Estimates, from a fitted model

compound | ML-estimated band gap energy [electron-volts]
P$\bar{3}$m1 Li$_3$NdN$_2$ 1.8
NdGa0.15Sc0.85O3 5.5
Zr$_{0.9}$Ti$_{0.1}$S$_2$ 1.5
LiTaCdO$_4$ 4.1
CoI$_{1.8}$Cl$_{0.2}$O$_6$ 3.6
P2$_1$/c Sr$_2$NbBO$_6$ 3.7
Cu$_2$TeO$_{0.6}$S$_{2.4}$ 1.4
La$_2$SnSiSe$_6$ 1.7
Sn$_{0.95}$In$_{0.04}$Al$_{0.04}$S$_{0.3}$Te$_{0.7}$ 0.53
Li$_{15}$V$_3$Bi$_4$O$_{21}$ 3.0
GaSb0.95Sr0.05 0.62
Tl$_2$SnO$_3$ 2.4
HoP$_{0.95}$V$_{0.05}$O$_4$ 5.9
Ag$_2$Cd$_3$S$_4$ 1.8
GaCuSeO 1.6
Sr0.94Mn0.34Te1.66O6 2.6
EuMn$_2$As$_{0.8}$P$_{1.2}$ 0.66
P2/c MgH$_6$C$_5$O$_4$ 4.7
In$_2$GeS$_4$ 1.9
Na$_3$In$_3$Si$_7$S$_{20}$ 3.0
BaYAgS3 2.6
BaAgTeF 2.5
SrFe0.33Ni0.67O3 0.67
BaCu1.8Ni0.2Ge2O7 2.6